crystal, space group, case, method, work function [eV]
orthorhombic Mn₅CO₁₂, Cmmm, (010) face, ML-r2SCAN+U, 6.95